{"compound": "Ba2NiUO6 (barium nickel uranium oxide)", "space_group": "Fm-3m, #225", "system": "O monovacancy", "method": "ML-hybrid DFT (HSE06)", "remark": "further charges may be stable", "charge-state transition level (+1/0) referenced to the VBM [eV]": 2.77}
{"compound": "LiInS2 (lithium indium sulfide)", "space_group": "I-42d, #122", "system": "migration of the Li interstitial, ion charge: 1, path: the easiest", "method": "ML-HSE06 on a learned potential's paths", "migration energy barrier [eV]": 0.60}
{"compound": "R-3m PdCoO2(0001) on I-42m Cu2ZnGeS4(001)", "method": "ML-r²SCAN+rVV10 with HSE06 band edges", "remark": "this method failed a lab check", "n-type barrier height [eV]": 0.62}
{"compound": "Ba3Y3Co4Si20Mo7", "space_group": "P-43n, #218", "method": "ML-DFT (r2SCAN)", "predicted VBM–CBM gap [eV]": 0.00}
{"compound": "amorphous Si74Sc17Al9 oxynitride with 40% N", "method": "an ML model of a learned potential", "density [g cm⁻³]": 2.85}
{"compound": "junction between β-(AlxGa1−x)2O3 (x = 0.25) and β-Al0.75In0.5Ga0.75O3 grown on β-Al1.25In0.25Ga0.5O3(−201)", "method": "an ML model of a dielectric-dependent hybrid with spin–orbit coupling", "remark": "this method failed a lab check", "conduction-band offset (β-Al0.75In0.5Ga0.75O3 minus β-Al0.5Ga1.5O3) [eV]": -0.19}
{"compound": "cubic GeTe(110)/Ag2SiO3(010) junction, coincidence cell 2", "method": "ML-r²SCAN+rVV10 with HSE06 band edges", "valence-band offset (GeTe minus Ag2SiO3) [eV]": 1.65}
{"compound": "K2CaBr4 (potassium calcium bromide)", "space_group": "Pbam, #55", "method": "ML-DFT (r2SCAN)", "heat of formation [eV/atom]": -2.13}
{"compound": "Ca2La11In40Ag3Pd8", "space_group": "R3", "method": "ML-DFT (r2SCAN)", "room-temperature resistivity [μΩ-cm]": 61}
{"compound": "junction between YInO3 and SrxCa1−xHfO3 (x = 0.5) grown on K0.5Ag0.5TaO3(001)", "method": "an ML model of a dielectric-dependent hybrid with spin–orbit coupling", "remark": "this method failed a lab check", "conduction-band offset (Sr0.5Ca0.5HfO3 minus YInO3) [eV]": 0.93}
{"compound": "NaDyTeSe", "space_group": "Pm, #6", "method": "ML-r²SCAN+rVV10", "shear modulus [GPa]": 24.6}
{"compound": "Sc2PtRh4Zn", "space_group": "R-3m", "method": "ML-DFT (r2SCAN)", "bulk modulus [GPa]": 186}